Estimates for ideal, clean interfaces

formula; method; remark; result
hexagonal GaN(101̄0) covered by Tl(101̄1); ML-estimated r2SCAN+rVV10; this method failed a lab check: work of separation; work of interfacial separation 0.99 J m⁻²
Pt₂Si(101) covered by YIr₂(111); ML-estimated r2SCAN+rVV10; -; work of interfacial separation 3.24 J m⁻²
AlB2-type YSi₂(112̄0) covered by Au(100); ML-estimated r2SCAN+rVV10; -; work of interfacial separation 2.21 J m⁻²
ZrIr₃(110) covered by TiRe(110); ML-estimated r2SCAN+rVV10; -; work of interfacial separation 5.86 J m⁻²
Sr(111) coating on LaB₆(111) (calcium hexaboride structure); ML-estimated r2SCAN+rVV10; this method has passed no lab check, and failed one on pairs that react; work of separation (WoS) 1.38 J m⁻²
Mo₂GaC(0001) covered by Nb₃Te(110); ML-estimated r2SCAN+rVV10; -; work of interfacial separation 4.92 J m⁻²
NaRhO₂(0001) covered by Nb₅B₆(010); ML-estimated r2SCAN+rVV10; this method failed a lab check: work of separation; work of interfacial separation 0.74 J m⁻²
HfGeO₄(112) covered by Lu(0001); ML-estimated r2SCAN+rVV10; this method failed a lab check: work of separation; work of interfacial separation 3.65 J m⁻²
Fe(110) coating on BeAl₂O₄(101) (olivine structure); ML-estimated r2SCAN+rVV10; this method failed a lab check: a work of adhesion's change between two substrates; work of separation (WoS) 1.5 J m⁻²
Im-3m Mo(111) on P63/mmc InGaO3(0001); ML-estimated r2SCAN+rVV10; this method failed a lab check: work of separation; work of interfacial separation 2.35 J m⁻²
VN(100) covered by Ta(100); ML-estimated r2SCAN+rVV10; -; work of interfacial separation 3.57 J m⁻²
NaBr(110) covered by LaSn₃(110); ML-estimated r2SCAN+rVV10; this method failed a lab check: work of separation; work of interfacial separation 0.42 J m⁻²
Pm-3m TiTc(111) on P63/mmc Nd(0001); ML-estimated r2SCAN+rVV10; -; work of interfacial separation 3.52 J m⁻²
F-43m BeSe(110) on P6/mmm Li3N(10-10); ML-estimated r2SCAN+rVV10; -; work of interfacial separation 0.48 J m⁻²
La(111) coating on PdCoO₂(011̄2) (delafossite structure); ML-estimated r2SCAN+rVV10; this method has passed no lab check, and failed one on pairs that react; work of separation (WoS) 3.29 J m⁻²
Ce(111) coating on PbF₂(110) (fluorite structure); ML-estimated r2SCAN+rVV10; this method failed a lab check: a work of adhesion's change between two substrates; work of separation (WoS) 2.17 J m⁻²